- monoclinic CuF6MgSr in C2/c, monoclinic: ML-r2SCAN+U estimated VBM–CBM gap 2.89 eV
- cubic CaF6Mn in Fm-3m, cubic: ML-r2SCAN+U estimated VBM–CBM gap 4.00 eV